Estimated by a model fitted to DFT

Formula & Theory & Remark & Result \\
\hline
MgAu(110) on top of MoSe₂(0001) & ML-predicted r2SCAN+rVV10 & this method failed a lab check: work of separation & work of separation (WoS) 0.6 J/m^2 \\
K(110)/shcherbinaite-structured V₂O₅(001) stack & ML-predicted r2SCAN+rVV10 & this method failed a lab check: a work of adhesion's change between two substrates & interfacial cleavage energy 1.8 J/m^2 \\
TaP(001) on top of Bi₂SiO₅(100) & ML-predicted r2SCAN+rVV10 & this method failed a lab check: work of separation & work of separation (WoS) 3.6 J/m^2 \\
cubic CuI(110) on top of ZrSe₃(001) & ML-predicted r2SCAN+rVV10 & - & work of separation (WoS) 0.2 J/m^2 \\